However they are worded, all statements below give machine-learned estimates of the named method's results, not calculations or measurements. Some random noise has been added.

Within the ML-estimated DFT-HSE06 approximation, the E_b (energy released on pairing) for neutral pair from neutral constituents for interstitial Na next to interstitial Pd in diamond cubic Si (Fd-3m) takes the value 0.64 eV.
In this work, the work of separation (relaxed, with the impurity staying on whichever surface gives the lower energy) for the interface between Re(0001) and Mo2N(001) (anti-anatase structure) containing S at 0.60 monolayer coverage (remark: this method has passed no lab check, and failed one on pairs that react) at the ML-estimated r2SCAN+rVV10 level is about 1.6 J m-2.
The entry for the Au(111)/Pt-terminated PtCoO2(0001) (delafossite structure) stack with F at 1/4 monolayer coverage between the layers (remark: not checked against measurements) records the ML-estimated DFT-r2SCAN relaxed separation work as 1.5 J m-2.
The E_b (positive means attraction) for neutral pair from neutral constituents that ML-estimated DFT-HSE06 assigns to interstitial Co next to interstitial Sc in bixbyite In2O3 (Ia-3) is -0.3 eV.
For a Sb dopant on an Al site next to Cl in an interstitial position in corundum (aluminum oxide), the ML-estimated DFT-HSE06 binding energy (positive if they attract) (between neutral defects) is 5.9 eV.
ML-estimated DFT-HSE06 predicts the E_bind (energy cost of separating the pair) for neutral pair from neutral constituents for a pair made of nickel replacing germanium and a palladium interstitial in zinc-blende SiGe (ordered mixed crystal) to be 1.07 eV.
Using ML-estimated DFT-HSE06, we find that the binding energy (energy cost of separating the pair) for neutral defects for the $\mathrm{La_{Ge}}$–$\mathrm{Fe_{i}}$ complex in diamond-cubic germanium (Fd$\bar{3}$m, No. 227) is 2.05 eV.
Modelling the Cl interstitial paired with the Ta interstitial (Clᵢ–Taᵢ) in α-Ge with ML-estimated DFT-HSE06, one finds that the association energy (neutral defects, positive means attraction) is about 0.3 eV.
